It is known that EuY has an ML-estimated melting point of 1011 K.

It is known that CaNb2O11V2 has an ML-estimated coefficient of thermal expansion of 0.7 ppm/K.

It is known that STeTi has an ML-estimated lattice thermal conductivity of 1.35 W/(m K).

It is known that Ru2CrSi0.8Sn0.2 (Fm-3m) has an ML-estimated band gap of 0.35 electronvolts.